Surrogate-model predictions

We ran estimated r2SCAN+rVV10 on InI(010) with a Ta4N5(001) overlayer (remark: this method failed a lab check: work of separation) and found that its W_sep is 0.89 J/m^2.
When CuAlSe2(110) with a Bi(0001) overlayer is calculated with estimated r2SCAN+rVV10 (remark: this method failed a lab check: work of separation), the W_sep is 0.35 J/m^2.
We ran estimated r2SCAN+rVV10 on LaOF(001) with an Al(100) overlayer (remark: this method failed a lab check: work of separation) and found that its W_sep is 0.94 J/m^2.
We ran estimated r2SCAN+rVV10 on Fm-3m LaN(100) on Pm-3m RbMnF3(100) and found that its W_sep is 1.47 J/m^2.
When YB12(100) with a TiAl3(001) overlayer is calculated with estimated r2SCAN+rVV10, the W_sep is 4.68 J/m^2.
When V(110) with a LiTl(110) overlayer is calculated with estimated r2SCAN+rVV10, the W_sep is 2.49 J/m^2.
We ran estimated r2SCAN+rVV10 on BaCeO3(001) with a HfB2(10-11) overlayer (remark: this method failed a lab check: work of separation) and found that its W_sep is 2.12 J/m^2.
When P6/mmm VB2(10-11) on P4mm BaTiO3(110) is calculated with estimated r2SCAN+rVV10 (remark: this method failed a lab check: work of separation), the W_sep is 1.29 J/m^2.
When Pm-3m NbRh3(111) on Pm-3m HoTl(111) is calculated with estimated r2SCAN+rVV10, the W_sep is 3.44 J/m^2.
When Pt(100) with a TiO(201) overlayer is calculated with estimated r2SCAN+rVV10, the W_sep is 4.44 J/m^2.
We ran estimated r2SCAN+rVV10 on K2PtS2(011) with a Cr5B3(101) overlayer (remark: this method failed a lab check: work of separation) and found that its W_sep is 1.35 J/m^2.
When R-3m RbYS2(10-14) on R3m GeTe(11-20) is calculated with estimated r2SCAN+rVV10, the W_sep is 0.44 J/m^2.
When AgTcO4(101) with a Mo(110) overlayer is calculated with estimated r2SCAN+rVV10 (remark: this method failed a lab check: work of separation), the W_sep is 2.75 J/m^2.
When B6As(01-12) with a Pt2Ge3(100) overlayer is calculated with estimated r2SCAN+rVV10 (remark: this method failed a lab check: work of separation), the W_sep is 2.63 J/m^2.
When R-3m SrCN2(01-12) on Pbca PdS2(001) is calculated with estimated r2SCAN+rVV10, the W_sep is 0.42 J/m^2.
We ran estimated r2SCAN+rVV10 on Nb5Ge3(211) with a TmTl(110) overlayer and found that its W_sep is 2.52 J/m^2.